β-Ga1.25Al0.75O3/β-In2O3 heterostructure grown on β-Al0.75Ga1.25O3(−201) by an ML model of a dielectric-dependent hybrid + SOC (remark: this method failed a lab check) => Ec(β-In2O3) - Ec(β-Al0.75Ga1.25O3) -1.73 eV